Surrogate-model predictions

Calculations on tetragonal MnIr(112) on top of hexagonal PbI<sub>2</sub>(0001) [4H polytype] with ML-estimated r²SCAN+rVV10 (remark: this method failed a lab check: work of separation) yield a work of separation of 0.79 J/m².
With ML-estimated r²SCAN+rVV10, we obtain for tetragonal ZrS(001) on top of tetragonal WSi<sub>2</sub>(001) a work of separation of 1.58 J/m².
With ML-estimated r²SCAN+rVV10, we obtain for Pm-3m ZrIr3(100) on P312 SrGeTeO6(11-20) (remark: this method failed a lab check: work of separation) a work of separation of 2.84 J/m².
Calculations on hexagonal Tb(10-10) on top of hexagonal LaCu<sub>2</sub>(0001) with ML-estimated r²SCAN+rVV10 yield a work of separation of 2.88 J/m².
With ML-estimated r²SCAN+rVV10, we obtain for P6/mmm LaGa2(0001) on P4/mmm NbIr(100) a work of separation of 3.77 J/m².
Calculations on monoclinic Ba<sub>3</sub>P<sub>14</sub>(010) on top of cubic Ca<sub>3</sub>SnO(110) with ML-estimated r²SCAN+rVV10 yield a work of separation of 0.9 J/m².
Calculations on tetragonal V<sub>3</sub>B<sub>2</sub>(100) on top of monoclinic AlGa<sub>3</sub>N<sub>4</sub>(010) [wurtzite (11-20)] with ML-estimated r²SCAN+rVV10 (remark: this method failed a lab check: work of separation) yield a work of separation of 3.13 J/m².
Calculations on cubic MgPd(110) on top of B2 TiRe(110) with ML-estimated r²SCAN+rVV10 yield a work of separation of 4.03 J/m².